SrTi4O8 (P-1, no. 2), neutral oxygen monovacancy (V_O), O-rich by ML-r2SCAN+U => formation enthalpy 6.0 eV
MgGa4P4S (R3m, no. 160), aluminum dopant on a phosphorus site (Al_P) by an ML model of the study of a defect (r2SCAN+rVV10, against HSE06's band edges) (remark: further charges may be stable) => E_f(defect) at E_F = (E_V + E_C)/2 for the most favorable chemical potentials 2.5 eV
Zr3Lu on amorphous ZrO2 by ML-r²SCAN (remark: a learned potential made the glass) => work of separation with slabs frozen at the interface geometry 4.3 J/m²
MgIr2/AlGaN2(0001) interface by ML-r2SCAN with HSE06 band edges (remark: this method failed a lab check) => n-type barrier height 1.8 eV
Ga2O3/SiGe heterojunction by ML-r2SCAN with hybrid band edges (remark: a learned potential made the glass; this method failed a lab check) => conduction band offset of Ga2O3 with respect to SiGe -0.3 eV
CoOSb (C2, no. 5) by ML-r2SCAN+rVV10 => estimated band-gap energy 0.0 eV
amorphous Ti80Te20 oxide by ML-r²SCAN (remark: a learned potential made the glass) => ε(0) 28
Pt5Ga3/6H-SiC(0001) interface by ML-r2SCAN with HSE06 band edges (remark: this method failed a lab check) => n-type barrier height 1.6 eV